Estimates, from a fitted model

Columns: ML-estimated atomic volume [Å³/atom]; ML-estimated formation enthalpy [eV/atom]; ML-estimated modulus of elasticity [GPa]; ML-estimated modulus of compression [GPa]; ML-estimated heat conductivity [W/(cm K)]
V₂Te₂H₁₆Ge₅N₂O₁₀ = 11.84 -0.93 33.7 26.3 0.0124
Rb₂DyPWO₈ = 16.43 -2.78 77 56 0.0124
MnNb₄Si₃ = 15.28 -0.64 292 192 0.147
Y₀.₁₂La₁.₀₈Sr₂.₇IrO₇.₃₅ = 14.54 -2.65 127 119 0.0173
BaH₆AuC₅N₃O = 12.73 -0.26 20.4 14.3 0.0142
Ce₃Ni₄ = 18.76 -0.39 63 74 0.0298
Nd₂MgZrO₆ = 12.78 -3.66 207 148 0.0307
SeCl₂O₂ (space group P2₁/c, no. 14) = 21.8 -0.47 15.2 10.0 0.0141